Predictions of a model fitted to DFT for real and hypothetical materials (not first-principles results):

| Crystal | Symmetry | Theory | Remark | Result |
|---|---|---|---|---|
| Ti5Ge3 on CdTe(001) | - | ML-r2SCAN | - | specific interfacial energy 0.61 J/m^2 |
| Sc3Ga5 | P-62m | ML-r2SCAN | - | room-temperature resistivity 45.0 μΩ·cm |
| KAs (001)/SrMoO4 (112) interface | - | ML-r2SCAN+rVV10 | this method failed a lab check | separation work 0.44 J/m^2 |
| LiO6PbReSr | R3, rhombohedral | ML-HSE06 | - | estimated bandgap energy 2.83 eV |